Estimates from a network trained on simulations for known or invented materials (not simulated directly):

## amorphous Hf56Cu44 oxide
ML-r2SCAN with HSE06's shift results
remark: a learned potential made the glass; this method failed a lab check
predicted Tauc gap: 4.06 eV

## glassy (B2O3)0.85(Al2O3)0.15
ML-r2SCAN with HSE06's shift results
remark: a learned potential made the glass; this method failed a lab check
predicted Tauc gap: 7.64 eV

## amorphous Al50Si50 oxynitride with 88% N
ML-r2SCAN with HSE06's shift results
remark: a learned potential made the glass; this method failed a lab check
predicted Tauc gap: 4.45 eV

## amorphous Sn44Si31In25 oxide
ML-r2SCAN with HSE06's shift results
remark: a learned potential made the glass; this method failed a lab check
predicted Tauc gap: 2.97 eV

## glassy (HfO2)0.974(P2O5)0.026
ML-r2SCAN with HSE06's shift results
remark: a learned potential made the glass; this method failed a lab check
predicted Tauc gap: 5.50 eV

## amorphous Hf54La35Ti11 oxide
ML-r2SCAN with HSE06's shift results
remark: a learned potential made the glass; this method failed a lab check
predicted Tauc gap: 4.62 eV

## glassy (Al2O3)0.389(HfO2)0.413(La2O3)0.198
ML-r2SCAN with HSE06's shift results
remark: a learned potential made the glass; this method failed a lab check
predicted Tauc gap: 5.85 eV

## glassy Ge22Te55S23
ML-r2SCAN with HSE06's shift results
remark: a learned potential made the glass; this method failed a lab check
predicted Tauc gap: 0.79 eV